| Crystal | Symmetry | Case | Theory | Remark | Result |
|---|---|---|---|---|---|
| tetragonal tin | I4$_{1}$/amd, #141 | dilute Ga solute | ML-r2SCAN | - | solution energy referenced to the solute's elemental chemical potential 0.3 eV |
| monoclinic CsMo$_{2}$O$_{8}$Y | P2/c, #13 | T/K = 300 | ML-r2SCAN | - | lattice thermal conductivity without isotope scattering 1.1 W/mK |
| Ba$_{62}$Ge$_{12}$Hf$_{26}$ glass | - | - | ML-r2SCAN | a learned potential made the glass | low-frequency dielectric constant 16 |
| cubic AgCo$_{2}$Sc | Fm$\bar{3}$m, #225 | - | ML-r2SCAN | - | predicted energy gap 0.0 eV |